None of the values below was calculated or measured; each is a machine-learned estimate of what the named method would yield. Some random noise has been added.

The segregation energy for titanium (hcp) on germanium(001) with a single indium atom replacing Ge at the interface (remark: an idealized interface), according to ML-DFT-r2SCAN, is -1.0 eV.
The minimum segregation energy (interface minus semiconductor interior, at the most favourable site) that ML-DFT-r2SCAN assigns to AuSn (relaxed from COD 1510301) on silicon(001) with niobium at an interstitial site at the interface (remark: an idealized interface) is about -2.1 eV.
At the ML-DFT-HSE06 level, the pair binding energy (energy released on pairing) for neutral pair from neutral constituents for Na_Si–Znᵢ in zinc-blende Si₀.₅Ge₀.₅ (F4̄3m, an ordered alloy) is 3.74 eV.
In ML-DFT-r2SCAN, the relaxed adhesion energy (work per area to split the interface, minimized over which surface keeps the impurity) associated with an interface holding a sheet density of 1.0e15 boron atoms per cm² between rhodium(111) and lithium fluoride (001) (remark: not checked against measurements) is 0.11 J/m^2.
At the ML-DFT-HSE06 level, the pairing energy (isolated defects minus complex) for neutral defects for the Mo_Zr-F_O complex in baddeleyite (zirconium dioxide) is 3.4 eV.
Method: ML-DFT-HSE06; property: binding energy (positive if they attract) (between neutral defects); structure: magnesium incorporated on the aluminum sublattice neighboring the molybdenum interstitial (Mg_Al–Mo_i) in AlAs; value: 1.9 eV.
According to ML-DFT-HSE06, the total neutral-cluster binding energy for a dopant-vacancy complex of composition BeSV in diamond cubic Si (Fd-3m) equals 4.3 eV.
